Estimates, from a fitted model

# ML-estimated Debye temperature [K]; ML-estimated formation enthalpy per atom [eV/atom]
LaSr0.62Ba0.38NiO4 376 -2.7
Ga20SnMo4 271 -0.14
Lu2AlRh2 241 -0.9
LaPd2In2 175 -0.77
Co0.2Mn0.8 440 -0.09
Li0.294Na0.006TaS2 253 -1.3
Ta4GaP10 477 -0.62
In2Lu5SSe2 218 -1.4
NiGa5Rh 338 -0.44
CeCuSb 257 -0.8
Sb3Os 268 -0.19
TaSiP 489 -0.72
Te0.53Se0.47 156 -0.02
Li9Er3Al27Cr2 470 -0.24
CCaInTi 382 -0.54
Pd0.05Sr0.95Pt1.86P2 251 -0.9